Estimated by a model fitted to DFT

ML-estimated r²SCAN+rVV10 run on Pm3̄m RuAl(100) grown on P4/mmm CuAu(110) finished: work per unit area to separate the interface into two free surfaces = 3.6 J/m2
ML-estimated r²SCAN+rVV10 run on Fddd TiSi₂(001) grown on Fm3̄m Co₂MnSi(110) finished: work per unit area to separate the interface into two free surfaces = 3.9 J/m2
ML-estimated r²SCAN+rVV10 run on Fd3̄m HfMo₂(100) grown on P2/c ScNbO₄(110) (remark: this method failed a lab check: work of separation) finished: work per unit area to separate the interface into two free surfaces = 2.4 J/m2
ML-estimated r²SCAN+rVV10 run on Ni(001) on Pd2Si(10−11) (Fe2P structure) (remark: this method has passed no lab check, and failed one on pairs that react) finished: reversible work per unit area to separate the interface into two free surfaces = 3.5 J/m2
ML-estimated r²SCAN+rVV10 run on C2221 Y3TaO7(100) on F-43m InP(110) finished: work per unit area to separate the interface into two free surfaces = 1 J/m2
ML-estimated r²SCAN+rVV10 run on P63/mmc Mg(0001) on I4/mmm OsAl2(101) (remark: this method failed a lab check: work of separation) finished: work per unit area to separate the interface into two free surfaces = 2.4 J/m2
ML-estimated r²SCAN+rVV10 run on Fm-3m HgF2(100) on Cmm2 V2MoO8(010) finished: work per unit area to separate the interface into two free surfaces = 0.9 J/m2
ML-estimated r²SCAN+rVV10 run on Fd3̄m HfMo₂(100) grown on P6₃/mmc Nb₄AlC₃(0001) finished: work per unit area to separate the interface into two free surfaces = 4.5 J/m2
ML-estimated r²SCAN+rVV10 run on P-6m2 MoP(10-10) on P6/mmm HfB2(11-20) finished: work per unit area to separate the interface into two free surfaces = 3 J/m2
ML-estimated r²SCAN+rVV10 run on P63/mmc Zn(0001) on I4/mmm MoSi2(110) finished: work per unit area to separate the interface into two free surfaces = 2.3 J/m2
ML-estimated r²SCAN+rVV10 run on Cmmm Ta₅B₆(010) grown on I4/mmm MoSi₂(001) finished: work per unit area to separate the interface into two free surfaces = 4.1 J/m2
ML-estimated r²SCAN+rVV10 run on P6/mmm YCu₅(101̄0) grown on Pm3̄m AuZn(110) finished: work per unit area to separate the interface into two free surfaces = 2.8 J/m2
ML-estimated r²SCAN+rVV10 run on Fm3̄m KF(100) grown on Fm3̄m Be₂C(111) finished: work per unit area to separate the interface into two free surfaces = 0.5 J/m2
ML-estimated r²SCAN+rVV10 run on Fm3̄m ThN(111) grown on P2₁/m TaSe₃(001) finished: work per unit area to separate the interface into two free surfaces = 2.8 J/m2
ML-estimated r²SCAN+rVV10 run on Pm3̄m SrMg(111) grown on P6̄m2 GaSe(0001) (remark: this method failed a lab check: work of separation) finished: work per unit area to separate the interface into two free surfaces = 0.6 J/m2
ML-estimated r²SCAN+rVV10 run on Pmmn RuB₂(110) grown on I4̄2d MgSiAs₂(110) (remark: this method failed a lab check: work of separation) finished: work per unit area to separate the interface into two free surfaces = 2 J/m2
ML-estimated r²SCAN+rVV10 run on Pm3̄m ZrRh₃(110) grown on Pa3̄ MgTe₂(110) (remark: this method failed a lab check: work of separation) finished: work per unit area to separate the interface into two free surfaces = 2.9 J/m2
ML-estimated r²SCAN+rVV10 run on P42/n Zr3Ge(100) on I41/a BaMoO4(001) (remark: this method failed a lab check: work of separation) finished: work per unit area to separate the interface into two free surfaces = 1.6 J/m2
ML-estimated r²SCAN+rVV10 run on P6̄2m TaN(101̄0) grown on Pbcn Mo₂C(010) finished: work per unit area to separate the interface into two free surfaces = 5.2 J/m2
ML-estimated r²SCAN+rVV10 run on Pm3̄m YbIn(111) grown on P4₂/mnm GeO₂(101) (remark: this method failed a lab check: work of separation) finished: work per unit area to separate the interface into two free surfaces = 2.1 J/m2
ML-estimated r²SCAN+rVV10 run on P6/mmm YCo5(11-21) on P42/mnm RuO2(110) finished: work per unit area to separate the interface into two free surfaces = 3.4 J/m2
ML-estimated r²SCAN+rVV10 run on I4/mcm W5Si3(101) on R3m KBrO3(11-20) (remark: this method failed a lab check: work of separation) finished: work per unit area to separate the interface into two free surfaces = 3.5 J/m2
ML-estimated r²SCAN+rVV10 run on P4/nmm WO₃(001) grown on Fm3̄m Mg₂Ge(111) finished: work per unit area to separate the interface into two free surfaces = 1.2 J/m2
ML-estimated r²SCAN+rVV10 run on P2₁/m TaSe₃(001) grown on Pbcn Rh₂S₃(010) (remark: this method failed a lab check: work of separation) finished: work per unit area to separate the interface into two free surfaces = 0.6 J/m2